Approximate values from a learned model for known or invented materials (not calculations):

* amorphous Al37Si27Ge23Ta13 oxide: ML-r2SCAN+rVV10 (remark: a learned potential made the glass) mass per unit volume 3.71 g/cm3